{"compound": "cubic Ac2CdSe4", "space_group": "Fd-3m, no. 227", "method": "ML-r²SCAN and r²SCAN+rVV10", "wavenumber of the highest-lying longitudinal polar phonon [cm^-1]": 196}
{"compound": "orthorhombic Ca4Zr3PoSb6Au6", "space_group": "Fdd2, no. 43", "method": "ML-r2SCAN", "wavenumber of the highest-lying longitudinal polar phonon [cm^-1]": 220}
{"compound": "monoclinic PtGa2SiS6", "space_group": "P21/c, no. 14", "method": "ML-r²SCAN and r²SCAN+rVV10", "wavenumber of the highest-lying longitudinal polar phonon [cm^-1]": 554}
{"compound": "PuBr2F5", "space_group": "Immm", "method": "ML-r²SCAN+rVV10 and r²SCAN", "wavenumber of the highest-lying longitudinal polar phonon [cm^-1]": 579}
{"compound": "orthorhombic CsNa2BSeS2", "space_group": "Pmmn, no. 59", "method": "ML-r²SCAN and r²SCAN+rVV10", "wavenumber of the highest-lying longitudinal polar phonon [cm^-1]": 904}
{"compound": "orthorhombic Ba2Tl4GaBiS11", "space_group": "Fmm2, no. 42", "method": "ML-r²SCAN and r²SCAN+rVV10", "wavenumber of the highest-lying longitudinal polar phonon [cm^-1]": 389}
{"compound": "CdZn3TeSe3", "space_group": "R3m", "method": "ML-r²SCAN+rVV10 and r²SCAN", "wavenumber of the highest-lying longitudinal polar phonon [cm^-1]": 236}
{"compound": "HfAl6O11", "space_group": "I-4m2", "method": "ML-r2SCAN", "wavenumber of the highest-lying longitudinal polar phonon [cm^-1]": 906}
{"compound": "cubic NaRaH3", "space_group": "Pm-3m, no. 221", "method": "ML-r²SCAN+U and HSE06", "wavenumber of the highest-lying longitudinal polar phonon [cm^-1]": 1059}
{"compound": "hexagonal Ba3ZnPdWO9", "space_group": "P63mc, no. 186", "method": "ML-r2SCAN", "wavenumber of the highest-lying longitudinal polar phonon [cm^-1]": 767}
{"compound": "CdUF6", "space_group": "Fm-3m", "method": "ML-PBEsol+U", "wavenumber of the highest-lying longitudinal polar phonon [cm^-1]": 551}
{"compound": "In2GeF6", "space_group": "Fmmm", "method": "ML-r²SCAN and r²SCAN+rVV10", "wavenumber of the highest-lying longitudinal polar phonon [cm^-1]": 620}
{"compound": "orthorhombic SrZn15Cr4Ni2S24", "space_group": "Pmn21, no. 31", "method": "ML-r²SCAN+rVV10 and r²SCAN", "wavenumber of the highest-lying longitudinal polar phonon [cm^-1]": 408}
{"compound": "trigonal Ba37GeSe32O7", "space_group": "P-3m1, no. 164", "method": "ML-r²SCAN and r²SCAN+rVV10", "wavenumber of the highest-lying longitudinal polar phonon [cm^-1]": 349}
{"compound": "triclinic V5Fe2As6P12O54", "space_group": "P-1, no. 2", "method": "ML-r²SCAN+U and HSE06", "wavenumber of the highest-lying longitudinal polar phonon [cm^-1]": 1271}
{"compound": "monoclinic C15H17N3O2", "space_group": "P21, no. 4", "method": "ML-r²SCAN+rVV10 and HSE06", "wavenumber of the highest-lying longitudinal polar phonon [cm^-1]": 3382}
{"compound": "Sr2MnTeO6", "space_group": "Fm-3m", "method": "ML-r²SCAN+U and HSE06", "wavenumber of the highest-lying longitudinal polar phonon [cm^-1]": 750}
{"compound": "monoclinic Ca2HgO2Cl2", "space_group": "C2/m, no. 12", "method": "ML-r²SCAN+rVV10 and r²SCAN", "wavenumber of the highest-lying longitudinal polar phonon [cm^-1]": 675}
{"compound": "NaRuF6", "space_group": "R-3", "method": "ML-r²SCAN and HSE06", "wavenumber of the highest-lying longitudinal polar phonon [cm^-1]": 714}
{"compound": "orthorhombic Sr2LaInSe5", "space_group": "Cmc21, no. 36", "method": "ML-r²SCAN+rVV10 and r²SCAN", "wavenumber of the highest-lying longitudinal polar phonon [cm^-1]": 250}
{"compound": "triclinic MgCd2Pd7S3O14", "space_group": "P-1, no. 2", "method": "ML-r²SCAN and r²SCAN+rVV10", "wavenumber of the highest-lying longitudinal polar phonon [cm^-1]": 1011}
{"compound": "triclinic CsRb3Tm4Cd4Se12", "space_group": "P-1, no. 2", "method": "ML-r²SCAN+rVV10 and r²SCAN", "wavenumber of the highest-lying longitudinal polar phonon [cm^-1]": 224}
{"compound": "orthorhombic NH4PO3", "space_group": "Pbcm, no. 57", "method": "ML-r²SCAN+rVV10 and r²SCAN", "wavenumber of the highest-lying longitudinal polar phonon [cm^-1]": 3534}
{"compound": "orthorhombic K3TlF4", "space_group": "Amm2, no. 38", "method": "ML-r2SCAN", "wavenumber of the highest-lying longitudinal polar phonon [cm^-1]": 331}
{"compound": "monoclinic Na3LaYScS6", "space_group": "C2/m, no. 12", "method": "ML-r2SCAN", "wavenumber of the highest-lying longitudinal polar phonon [cm^-1]": 337}
{"compound": "rhombohedral Ca5Mn8O13", "space_group": "R3m, no. 160", "method": "ML-r²SCAN+U and HSE06", "wavenumber of the highest-lying longitudinal polar phonon [cm^-1]": 585}
{"compound": "monoclinic AsSb3S6", "space_group": "P21/m, no. 11", "method": "ML-r²SCAN+rVV10 and r²SCAN", "wavenumber of the highest-lying longitudinal polar phonon [cm^-1]": 361}
{"compound": "orthorhombic BeCl2 (beryllium dichloride)", "space_group": "Ibam, no. 72", "method": "ML-r²SCAN and r²SCAN+rVV10", "wavenumber of the highest-lying longitudinal polar phonon [cm^-1]": 669}
{"compound": "Zn3BeSe4", "space_group": "I-42m", "method": "ML-r²SCAN+rVV10 and r²SCAN", "wavenumber of the highest-lying longitudinal polar phonon [cm^-1]": 493}
{"compound": "orthorhombic KGeNbO5", "space_group": "Pna21, no. 33", "method": "ML-r2SCAN", "wavenumber of the highest-lying longitudinal polar phonon [cm^-1]": 958}
{"compound": "KAlSn5", "space_group": "C2", "method": "ML-r2SCAN", "wavenumber of the highest-lying longitudinal polar phonon [cm^-1]": 290}
{"compound": "cubic SrSe (strontium monoselenide)", "space_group": "Fm-3m, no. 225", "method": "ML-r²SCAN+rVV10 and r²SCAN", "wavenumber of the highest-lying longitudinal polar phonon [cm^-1]": 200}